Within ML-r2SCAN+rVV10, Ti28H28Br2Hg2N4O10 [P-1, no. 2] is found to have a K_0 of 79 GPa. AgNb3O8 [Cm, no. 8] was studied in ML-DFT-r2SCAN, where its modulus of elasticity in shear equals 36.4 GPa. Within ML-DFT-r2SCAN, Sc2U6TiFe12Ge6 [Pmmm, no. 47] is found to have a predicted energy band gap of 0.00 eV. Within ML-HSE06 with spin–orbit coupling, the In0.25Al0.75P/In0.25Ga0.75P interface, pseudomorphic on Al0.4375Ga0.5625P(001) (remark: this method failed a lab check) is found to have a CBO (In0.25Ga0.75P − In0.25Al0.75P) of 0.42 eV. PrN (praseodymium nitride) [Fmm2, no. 42] was studied in ML-DFT-r2SCAN, where its optical dielectric constant calculated with r2SCAN equals 9.1. Within ML-DFT-r2SCAN, crystalline Al3Mg/a-ZrO2 (remark: a learned potential made the glass) is found to have a rigid work of separation of 2.20 J m-2. a-Ga0.5Cu0.18B0.17Hf0.15 was studied in ML-DFT-r2SCAN (remark: a learned potential made the glass; the modulus is about 15% above a fully relaxed glass's), where its Young's modulus equals 105 GPa. Within ML-r2SCAN with hybrid band edges, the interface between a-Y2Zn2O5 and GaN (remark: a learned potential made the glass; this method failed a lab check) is found to have a CBO (Y2Zn2O5 − GaN) of 0.36 eV. The (1 1 -2) surface plane of Y8Ce5Ge3Te24 [Cm, no. 8] was studied in ML-RPBE, where its RPBE E_ad(COOH) equals -0.85 eV. Within ML-HSE06 with spin–orbit coupling, GaAs/In0.0625Al0.9375P on In0.5Al0.5As0.375P0.625(001) (remark: this method failed a lab check) is found to have a VBO (GaAs − In0.0625Al0.9375P) of 0.82 eV. Within ML-r2SCAN with HSE06 band edges, the interface between Lu and c-BN(001) (remark: this method failed a lab check) is found to have a Schottky barrier Φ_n of 3.40 eV. RuSrCa6 [P-6m2, no. 187] was studied in ML-DFT-r2SCAN, where its predicted energy band gap equals 0.00 eV. the interface between ErGa2 and Ge(111) was studied in ML-DFT-r2SCAN, where its interfacial energy γ equals 0.34 J m-2. Sr5Ca4Sb6 [P4/mnc, no. 128] was studied in ML-r2SCAN and r2SCAN+rVV10, where its total (electronic + ionic) dielectric constant equals 17.6. The (0 0 1) surface plane of Ba3Al2Ge2 [Immm, no. 71] was studied in ML-DFT-r2SCAN, where its work function Φ equals 1.66 eV. Within an ML model of the study of adsorption in HSE06 (starting from r2SCAN's structures), the (0 0 1) surface plane of C2H8ClN5O [P-1, no. 2] is found to have a DFT-HSE06 adsorption energy of atomic sulfur of 1.06 eV. the In0.1875Al0.8125As0.8125P0.1875/Hg0.6875Zn0.3125S0.0625Se0.5625Te0.375 interface, pseudomorphic on GaSb(001) was studied in ML-HSE06 with spin–orbit coupling (remark: this method failed a lab check), where its VBO (In0.1875Al0.8125As0.8125P0.1875 − Hg0.6875Zn0.3125S0.0625Se0.5625Te0.375) equals -0.12 eV. a TaC(100)/Pd(110) stack was studied in ML-r2SCAN+rVV10 (remark: this method failed a lab check), where its W_sep equals 3.26 J m-2. The (11-20) surface plane of HfZrPdPtS8 [R3m, no. 160] was studied in ML-r2SCAN+rVV10, where its surface energy equals 1.02 J m-2. amorphous Hf76Mg19Y5 oxide was studied in ML-DFT-r2SCAN (remark: a learned potential made the glass), where its ε_s equals 18.2. UC10O2N2H10Cl4 [P-1, no. 2] was studied in ML-r2SCAN and r2SCAN+rVV10, where its total (electronic + ionic) dielectric constant equals 4.95. Within ML-r2SCAN+rVV10, Nb2O5 (niobium pentoxide) [Pbam, no. 55] is found to have a formation energy from the elements of -2.89 eV per atom. melt-quenched amorphous silicon-carbon-hydrogen (35 at.% Si, 36 at.% C and 29 at.% H, mass density 2.136 g cm⁻³) was studied in ML-r2SCAN+rVV10 (remark: a learned potential made the glass), where its formation energy equals 0.08 eV per atom. CuMgBeGaS4 [Pc] was studied in ML-DFT-r2SCAN, where its optical dielectric constant calculated with r2SCAN equals 5.54.